Neural-network predictions for real and hypothetical materials.

Within ML-r²SCAN, TiIr on CdSe(0001) is found to have an interface energy of 0.26 J/m².
Within ML-r²SCAN, Lu5Si3 in contact with Si(110), with P segregation is found to have an interface energy of 0.35 J/m².